These calculated values have been blurred a little, so none is exact.

If you need the (2-/3-) level relative to the valence band maximum for the Y–Zr complex (Y_Al–Zr_Al) in sapphire (aluminum oxide) (remark: some electrons of Y_Al–Zr_Al(-2) may be the host's own; some electrons of Y_Al–Zr_Al(-3) may be the host's own), approximate r²SCAN gives about 7.1 eV.
Modelling the P–vacancy complex (P_Si–V_Si) in 4H-silicon carbide (remark: P_Si–v_Si can rearrange into a lower defect; v_Si can rearrange into a lower defect) with approximate HSE06, one finds that the binding energy of the complex (isolated defects minus complex) for neutral pair from neutral constituents is about 2.2 eV.
With the approximate r²SCAN functional, the segregation free energy at grain boundaries (ΔF_seg) for Ru alloyed with Na (T = 800 K) works out to -0.91 eV.
With the approximate HSE06 functional, the binding energy of the complex (isolated defects minus complex) for neutral pair from neutral constituents for the Ag–P complex (Ag_Cd–P_Te) in zinc-blende cadmium telluride (F-43m, No. 216) (remark: the host may rearrange around Ag_Cd–P_Te(0)) works out to 0.72 eV.
Modelling SrGeO3/BiAlO3, coherently strained to (001)-oriented BiAlO3 (remark: this method failed a lab check: barrier for electrons) with approximate dielectric-dependent hybrid + spin-orbit coupling, one finds that the band offset CBM(BiAlO3) − CBM(SrGeO3) is about 1.2 eV.
